A fitted model's guesses for possibly hypothetical materials

MgMnSn (space group P4/nmm) | ML-r²SCAN (remark: without LO-TO splitting) | highest phonon wavenumber at q = 0 (without LO–TO splitting): 235 1/cm
ZnPt(TaO4)(OH) (space group P-1) | ML-r2SCAN+U (remark: without LO-TO splitting) | highest phonon wavenumber at q = 0 (without LO–TO splitting): 3434 1/cm
FeGaMnSi (space group F-43m) | ML-r²SCAN (remark: without LO-TO splitting) | highest phonon wavenumber at q = 0 (without LO–TO splitting): 328 1/cm
GeMg2 (space group Pnma) | ML-r²SCAN (remark: without LO-TO splitting) | highest phonon wavenumber at q = 0 (without LO–TO splitting): 286 1/cm
GdO7P2V (space group P-1) | ML-PBEsol+U (remark: without LO-TO splitting) | highest phonon wavenumber at q = 0 (without LO–TO splitting): 1137 1/cm
AgHgAuF6 (space group P-31c) | ML-r2SCAN+U (remark: without LO-TO splitting) | highest phonon wavenumber at q = 0 (without LO–TO splitting): 458 1/cm
O18Ru7Sr2 (space group P-1) | ML-r²SCAN (remark: without LO-TO splitting) | highest phonon wavenumber at q = 0 (without LO–TO splitting): 748 1/cm
HgNb2O6 (space group Pbam) | ML-HSE (remark: without LO-TO splitting) | highest phonon wavenumber at q = 0 (without LO–TO splitting): 915 1/cm
C17H14O6 (space group P-1) | ML-r2SCAN+rVV10 (remark: without LO-TO splitting) | highest phonon wavenumber at q = 0 (without LO–TO splitting): 3247 1/cm
Cl3Eu (space group R-3m) | ML-r2SCAN+rVV10 (remark: without LO-TO splitting) | highest phonon wavenumber at q = 0 (without LO–TO splitting): 252 1/cm
Ca2GeSe4 (space group Pnma) | ML-r2SCAN+rVV10 (remark: without LO-TO splitting) | highest phonon wavenumber at q = 0 (without LO–TO splitting): 309 1/cm
CN5Rb2Sr3Y (space group P21/c) | ML-r²SCAN (remark: without LO-TO splitting) | highest phonon wavenumber at q = 0 (without LO–TO splitting): 2076 1/cm
Se3Tl2S2Cl4 (space group C2/m) | ML-HSEsol (remark: without LO-TO splitting) | highest phonon wavenumber at q = 0 (without LO–TO splitting): 450 1/cm
Ca2HBiS4 (space group Fmm2) | ML-r²SCAN (remark: without LO-TO splitting) | highest phonon wavenumber at q = 0 (without LO–TO splitting): 1669 1/cm
AcLuO3 (space group Pnma) | ML-HSE (remark: without LO-TO splitting) | highest phonon wavenumber at q = 0 (without LO–TO splitting): 643 1/cm
KSnBi (space group R3m) | ML-r²SCAN (remark: without LO-TO splitting) | highest phonon wavenumber at q = 0 (without LO–TO splitting): 152 1/cm